Values estimated by a neural network for materials that may not exist (not simulated directly):

ML-DFT (r2SCAN) predicts that Br in Cu at 650 K has a free energy of grain boundary segregation of -1.13 eV.
ML-r²SCAN+rVV10 predicts that Pd2Si (10-10) grown on TeO2 (100) (remark: this method failed a lab check) has a work of separation of 1.35 J/m2.
ML-DFT (r2SCAN) predicts that a dilute Sc dopant in body-centered cubic Al has a dissolution energy from the elemental solute of -1.19 eV.
ML-DFT (r2SCAN) predicts that AuRh4Ni2Cu (P4/mmm) has an estimated energy gap of 0.00 eV.
ML-r²SCAN+rVV10 predicts that trigonal La2O3 (0001) grown on SrO (100) (remark: this method failed a lab check) has a work of separation of 0.73 J/m2.
ML-r²SCAN+rVV10 gives GaNb4Ta3Te8N4 (R3m) a shear modulus G of 33.7 GPa.
ML-DFT (r2SCAN) gives IrCu2Al3 (P-3m1) a bulk modulus B of 174 GPa.
ML-DFT (r2SCAN) gives Au8Sn4Ga4Zn2Ti3 (P-31m) an ω_p of 3.53 eV.